Surrogate-model predictions

film of iridium(111) on 4H-type silicon carbide (10−10) by ML-estimated r2SCAN+rVV10 (remark: this method failed its lab check) -> work of separation (WoS) 3.53 J/m²
P4/mmm CoPt(100) on P-62m TaN(11-20) by ML-estimated r2SCAN+rVV10 -> work of interfacial separation 2.85 J/m²
gallium(100)/tantalum digermanide (0001) by ML-estimated r2SCAN+rVV10 -> work of interfacial separation 1.91 J/m²
chromium aluminum carbide (0001)/Sr2SnS4(100) by ML-estimated r2SCAN+rVV10 (remark: this method failed a lab check: work of separation) -> work of interfacial separation 1.9 J/m²
P63/mmc Zn(0001) on P-4m2 Si3Ge(110) [diamond structure (100)] by ML-estimated r2SCAN+rVV10 (remark: this method failed a lab check: work of separation) -> work of interfacial separation 1.67 J/m²
gallium(II) sulfide (0001)/magnesium heptaboride (001) by ML-estimated r2SCAN+rVV10 -> work of interfacial separation 0.42 J/m²
zinc chromite (100)/rubidium auride (100) by ML-estimated r2SCAN+rVV10 -> work of interfacial separation 1.83 J/m²
Ti2AlN(10-10)/molybdenum(100) by ML-estimated r2SCAN+rVV10 -> work of interfacial separation 2.64 J/m²
P6/mmm YGa2(0001) on Fd-3m LiGa(110) by ML-estimated r2SCAN+rVV10 -> work of interfacial separation 1.82 J/m²
thorium monoselenide (100)/Pb2OClF(111) by ML-estimated r2SCAN+rVV10 (remark: this method failed a lab check: work of separation) -> work of interfacial separation 1.07 J/m²
YCu5(0001)/tantalum(110) by ML-estimated r2SCAN+rVV10 -> work of interfacial separation 3.89 J/m²
platinum digermanide (110)/magnesium orthogermanate (110) by ML-estimated r2SCAN+rVV10 (remark: this method failed a lab check: work of separation) -> work of interfacial separation 1.67 J/m²
titanium diantimonide (110)/BaAg5(11-21) by ML-estimated r2SCAN+rVV10 -> work of interfacial separation 1.53 J/m²
dicobalt silicide (100)/cadmium cyanamide (01-12) by ML-estimated r2SCAN+rVV10 (remark: this method failed a lab check: work of separation) -> work of interfacial separation 1.92 J/m²
dysprosium dihydride (111)/Ba3P4(010) by ML-estimated r2SCAN+rVV10 (remark: this method failed a lab check: work of separation) -> work of interfacial separation 0.92 J/m²
Co2FeAl(110)/barium zincate (01-12) by ML-estimated r2SCAN+rVV10 (remark: this method failed a lab check: work of separation) -> work of interfacial separation 1.56 J/m²
Fe3Al2Si4(010)/iron(111) by ML-estimated r2SCAN+rVV10 -> work of interfacial separation 4.43 J/m²
titanium(10-11)/tricalcium tungstate (10-1) by ML-estimated r2SCAN+rVV10 (remark: this method failed a lab check: work of separation) -> work of interfacial separation 3.1 J/m²
dimolybdenum boride (101)/Sr3P2O8(01-12) by ML-estimated r2SCAN+rVV10 (remark: this method failed a lab check: work of separation) -> work of interfacial separation 1.36 J/m²
YIr2(110)/tantalum monoboride (010) by ML-estimated r2SCAN+rVV10 -> work of interfacial separation 5.34 J/m²
potassium fluoride (100)/BaMg2As2(0001) by ML-estimated r2SCAN+rVV10 -> work of interfacial separation 0.66 J/m²
LaGa2(10-11)/titanium disilicide (001) (Fddd) by ML-estimated r2SCAN+rVV10 -> work of interfacial separation 2.15 J/m²
YCu5(0001)/selenium(10-10) by ML-estimated r2SCAN+rVV10 (remark: this method failed a lab check: work of separation) -> work of interfacial separation 2.94 J/m²
potassium auride oxide (110)/cubic zirconia(110) by ML-estimated r2SCAN+rVV10 -> work of interfacial separation 1.36 J/m²
Co2MnSi(110)/SrIn2P2(0001) by ML-estimated r2SCAN+rVV10 (remark: this method failed a lab check: work of separation) -> work of interfacial separation 2.21 J/m²
Pnma GeSe(100) on I4/mmm Na4OI2(001) by ML-estimated r2SCAN+rVV10 -> work of interfacial separation 0.26 J/m²
film of lanthanum(111) on corundum-type gallium oxide (0001) by ML-estimated r2SCAN+rVV10 (remark: this method failed a lab check: a work of adhesion's change between two substrates) -> work of separation (WoS) 2.52 J/m²
NbIr3(111)/strontium(0001) by ML-estimated r2SCAN+rVV10 -> work of interfacial separation 2.57 J/m²
scandium tantalate (110)/strontium oxide (100) by ML-estimated r2SCAN+rVV10 -> work of interfacial separation 0.97 J/m²
Pd5B2(100)/Ti5Te4(100) by ML-estimated r2SCAN+rVV10 -> work of interfacial separation 1.58 J/m²
Mo3B2(100)/zirconium disilicide (021) by ML-estimated r2SCAN+rVV10 -> work of interfacial separation 3.95 J/m²
P63/mmc Zr(0001) on C2/m CoGe(110) by ML-estimated r2SCAN+rVV10 -> work of interfacial separation 4.15 J/m²